Estimated by a model fitted to DFT

Calculations on the LaGa<sub>2</sub>(0001) (P6/mmm)/Al<sub>2</sub>O<sub>3</sub>(0001) (R-3c) interface with ML-predicted r2SCAN+rVV10 (remark: this method failed a lab check: work of separation) yield a work of separation of 2.1 J/m².

With ML-predicted r2SCAN+rVV10, we obtain for the YGa<sub>2</sub>(0001) (P6/mmm)/Nb(110) (Im-3m) interface a work of separation of 3.2 J/m².